{"compound": "orthorhombic Ca₂AuGe₂ (calcium gold germanide)", "space_group": "Immm, #71", "system": "(017) face", "method": "ML-DFT-r2SCAN", "surface formation energy [J/m²]": 0.80}
{"compound": "monoclinic LaInSe₃ (lanthanum indium selenide)", "space_group": "C2/m, #12", "system": "La vacancy (V_La), in the growth environment that most promotes this defect", "method": "ML-r²SCAN with HSE06 band edges", "remark": "further charges may be stable", "midgap formation energy [eV]": 1.67}